Machine-learning estimates, not calculations

crystal & functional & remark & work of separation [J/m²] \\
\hline
NiSi2(111) (Fm-3m) on MoO3(100) (Pnma) & ML-r2SCAN+rVV10 & this method failed a lab check: work of separation & 1.4 \\
ErMg(100) (Pm-3m) on YF3(010) (Pnma) & ML-r2SCAN+rVV10 & this method failed a lab check: work of separation & 1 \\
VB2(10-12) (P6/mmm) on Bi(01-12) (R-3m) & ML-r2SCAN+rVV10 & - & 2.2 \\
CaHI(001) (P4/nmm) on MgS(100) (Fm-3m) & ML-r2SCAN+rVV10 & - & 0.2 \\
Fm-3m Rh(100) on Fm-3m Li2O(111) & ML-r2SCAN+rVV10 & this method failed a lab check: work of separation & 1.1 \\
CoAl(110) (Pm-3m) on IrO2(101) (P42/mnm) & ML-r2SCAN+rVV10 & - & 3.4 \\
Sc(0001) on Sc-ended ScB2(11−21) (aluminium diboride structure) & ML-r2SCAN+rVV10 & this method has passed no lab check, and failed one on pairs that react & 2.4 \\
InP(110) (F-43m) on SrZrO3(001) (Pnma) & ML-r2SCAN+rVV10 & - & 1.3 \\
HfSi2(010) (Cmcm) on La2SiO5(100) (P21/c) & ML-r2SCAN+rVV10 & this method failed a lab check: work of separation & 1.3 \\
Ag2BaSnSe4(001) (I222) on BN(110) (F-43m) & ML-r2SCAN+rVV10 & - & 0.5 \\
Fm-3m ZrB12(111) on P42/mnm IrO2(101) & ML-r2SCAN+rVV10 & - & 4.6 \\
PrOCl(001) (P4/nmm) on PdS2(001) (Pbca) & ML-r2SCAN+rVV10 & - & 0.4 \\
Nb5B6(010) (Cmmm) on YPO4(100) (I41/amd) & ML-r2SCAN+rVV10 & this method failed a lab check: work of separation & 1.4 \\
Fe(110) coating on Ti-terminated 211 MAX-type Ti2AlC(0001) & ML-r2SCAN+rVV10 & this method has passed no lab check, and failed one on pairs that react & 4.8 \\
AgCd2GaS4(100) (Pmn21) on CaIr2P2(10-10) (P3221) & ML-r2SCAN+rVV10 & - & 1.3 \\
Th(111) (Fm-3m) on Ta4N5(100) (I4/m) & ML-r2SCAN+rVV10 & - & 3.3 \\